Estimates, from a fitted model

# ML-estimated thermal conductivity [W/(m K)]; ML-estimated Debye temperature Θ_D [kelvins]
cesium lithium bromide (CsLi<sub>2</sub>Br<sub>3</sub>) 0.63, 177
lanthanum zirconium iridium sulfide (La<sub>12</sub>Zr<sub>0.5</sub>Ir<sub>0.5</sub>S<sub>20</sub>) 1.24, 290
Sr<sub>4</sub>EuScV<sub>4</sub>O<sub>17</sub> 1.91, 400
erbium palladium antimonide (ErPdSb) 2.68, 268
Al2GeS5 2.75, 352
aluminum indium arsenide (AlIn<sub>2</sub>As<sub>3</sub>) (I-4m2) 7.3, 276
potassium gallium phosphide (K<sub>2</sub>Ga<sub>2</sub>P<sub>3</sub>) 3.12, 295
I222 BaTl2SnSe4 0.456, 143
KCaBi 1.77, 189
Sb1.9As0.1Te3 1.06, 164
lithium yttrium erbium fluoride (LiY<sub>0.99</sub>Er<sub>0.01</sub>F<sub>4</sub>) 5.6, 429
zirconium iridium cobalt antimonide (Zr<sub>1.12</sub>Ir<sub>0.833</sub>Co<sub>0.147</sub>Sb<sub>0.9</sub>) 6.2, 299
CuSe<sub>2</sub>H<sub>2</sub>O<sub>8</sub> 2.38, 308
Fd-3m Si<sub>0.95</sub>C<sub>0.05</sub> 38.1, 639
dichlorine trioxide 2.40, 191
Zr<sub>2</sub>Tl<sub>9</sub>Sb<sub>3</sub>Se<sub>16</sub> 0.396, 149
SbAgS<sub>3</sub> 0.64, 190
POsRu 12.2, 359
AsF<sub>7</sub>GaTl 0.85, 212
cobalt tin nitride (CoSnN) 11.4, 361
MgTi<sub>14</sub>Bi<sub>11</sub> intermetallic 1.62, 223
CsS<sub>2</sub>Sc 1.78, 288
Sr5P3 1.74, 261
CsTlI₂ 0.372, 94.0